Estimates, from a fitted model

Columns: ML-estimated band gap [eV]; ML-estimated shear modulus [GPa]; ML-estimated atomic volume [Å³]
CuRb₂Cl₂F₂: 2.48 11.3 22.2
Sb₂S₂.₇₅Se₀.₂₅: 1.56 16.0 24.6
B₀.₉Ga₀.₁P: 2.08 135 12.58
K₂.₉₄Cs₀.₀₆AgSn₃Se₈: 1.80 10.6 30.2
Pb3P2Se8: 1.63 12.7 26.6
TiSO: 1.18 46.4 14.86
Sr₀.₉₇Sm₀.₀₃SnO₃ (Pnma, no. 62): 4.38 84 13.14
Cu₂MgS₆P₂: 2.58 21.0 19.61
ZnCs₂SiSe₄: 3.10 8.1 33.3
CdLaCsSe₃: 2.74 12.4 33.3
Hg0.999Eu0.001ClI: 3.09 6.2 34.2
Bi1.03Yb0.97Te3: 0.22 18.9 32.8
In₂Sr₃O₆: 3.16 43.1 15.54
Ca₅O₁₂S₀.₈Se₀.₂Si₂: 5.91 38.7 13.35
CBr₃: 3.72 4.86 28.8
Cd₀.₀₁In₀.₉₉S₀.₀₁As₀.₉₉: 0.49 27.5 27.9